Machine-learning estimates, not calculations

[estimated r²SCAN+rVV10] CoPt(001)/ZrPtGe(100): work of separation = 4.7 J/m²
[estimated r²SCAN+rVV10] P-31c Ti3O(10-10) on P63/mmc Nb2AlC(0001): work of separation = 4.1 J/m²
[estimated r²SCAN+rVV10] PtTe₂(0001)/YAlO₃(110) (remark: this method failed a lab check: work of separation): work of separation = 0.4 J/m²
[estimated r²SCAN+rVV10] Fd-3m MgAl2O4(111) on P-3m1 MgAl2C2(0001): work of separation = 2 J/m²
[estimated r²SCAN+rVV10] TaAs(103)/Rh(100): work of separation = 3.8 J/m²
[estimated r²SCAN+rVV10] R-3m CuAlO2(11-20) on Pm-3m SrTiO3(100): work of separation = 1.6 J/m²
[estimated r²SCAN+rVV10] CrO₂(100)/BaAl₂Te₄(100) (remark: this method failed a lab check: work of separation): work of separation = 0.5 J/m²
[estimated r²SCAN+rVV10] Ta₂Si(101) with an Au(111) overlayer (remark: this method has passed no lab check, and failed one on pairs that react): work of separation = 3 J/m²
[estimated r²SCAN+rVV10] Pb(110)/NbO(100): work of separation = 2.1 J/m²
[estimated r²SCAN+rVV10] P-1 Mg2V2O7(001) on Fm-3m BaSe(100): work of separation = 0.5 J/m²
[estimated r²SCAN+rVV10] Be(0001)/LiZnP(110) (remark: this method failed a lab check: work of separation): work of separation = 1.4 J/m²
[estimated r²SCAN+rVV10] Cu₃TaS₄(110)/PtO₂(100): work of separation = 1.7 J/m²
[estimated r²SCAN+rVV10] YMg(110)/HfMo₂(111): work of separation = 3.5 J/m²
[estimated r²SCAN+rVV10] Ag(111)/Re(101̄1): work of separation = 3.5 J/m²
[estimated r²SCAN+rVV10] Cu₆Sn₅(100)/TaTe₂(201̄): work of separation = 0.7 J/m²
[estimated r²SCAN+rVV10] Au(111)/MoP₂(010): work of separation = 1.6 J/m²